{"formula": "Al6Ge2P4Ru", "sg": "P6/mmm", "xc": "ML-r²SCAN", "unscreened intraband plasma energy [eV]": 3.26}
{"formula": "LuSbS", "sg": "C2/m", "xc": "ML-r2SCAN+rVV10", "T_Debye [K]": 249}
{"formula": "amorphous Mo62N23Si10B5", "xc": "ML-r²SCAN", "remark": "a learned potential made the glass", "average coordination number": 10.3}
{"formula": "Rb2TiMoN4", "sg": "I-4", "xc": "ML-HSE", "optical polarizability [Å³ per formula unit]": 19.8}
{"formula": "Co3OsO8", "sg": "Immm", "xc": "ML-r²SCAN", "maximum integrated spin magnetization within an atomic sphere [μB]": 0.45}
{"formula": "Sc3CoIr2", "sg": "Cmmm", "xc": "ML-r²SCAN", "ν": 0.287}
{"formula": "SrPbMn2O2S2", "sg": "P3m1", "xc": "ML-r²SCAN", "atomization energy per atom [eV atom⁻¹]": 4.48}
{"formula": "Y4MgTi2Ir", "sg": "R-3m", "xc": "ML-r²SCAN", "bulk modulus B [GPa]": 63}
{"formula": "Ta4Zn2Co4SnGe5P", "sg": "Cmmm", "xc": "ML-r²SCAN", "Debye-averaged speed of sound [km/s]": 3.18}
{"formula": "MgGeAsP", "sg": "Cc", "case": "at 300 K", "xc": "ML-r2SCAN+rVV10", "percent of heat-carrying phonon scattering due to four-phonon processes": 7.0}
{"formula": "Sr2MgZn3S6", "sg": "Pmc21", "case": "at 300 K", "xc": "ML-r²SCAN", "κ_lat [W m⁻¹ K⁻¹]": 1.98}
{"formula": "PuTeCl6", "sg": "Cm", "xc": "ML-r2SCAN+rVV10", "lowest energy among non-FM spin configurations, referenced to FM [meV per magnetic atom]": -2}